Surrogate-model predictions

With ML-predicted r2SCAN+rVV10, we obtain for the Ag (111)/MoSe$_{2}$ (0001) interface (remark: this method failed a lab check: work of separation) a W$_{sep}$ of 0.8 J/m2.

Calculations on P42/mnm RuO2(101) on Fm-3m Ni(110) with ML-predicted r2SCAN+rVV10 yield a W$_{sep}$ of 2.6 J/m2.

Calculations on the LuPd (111)/TiGa$_{3}$ (101) interface with ML-predicted r2SCAN+rVV10 yield a W$_{sep}$ of 2.8 J/m2.

Calculations on the CdF$_{2}$ (111)/SrV$_{2}$O$_{6}$ (001) interface with ML-predicted r2SCAN+rVV10 yield a W$_{sep}$ of 0.7 J/m2.

With ML-predicted r2SCAN+rVV10, we obtain for Fm-3m Ir(100) on Fd-3m TiW(111) [bcc (111)] a W$_{sep}$ of 6.5 J/m2.

Calculations on Immm K2PtS2(011) on Fd-3m Ge(100) with ML-predicted r2SCAN+rVV10 yield a W$_{sep}$ of 0.4 J/m2.

With ML-predicted r2SCAN+rVV10, we obtain for P4/mmm PdHg(101) on P6222 TaGe2(10-11) a W$_{sep}$ of 2.1 J/m2.

With ML-predicted r2SCAN+rVV10, we obtain for Cr(110) on BN(110) (zinc blende structure) (remark: this method failed its lab check) a W$_{sep}$ of 3.2 J/m2.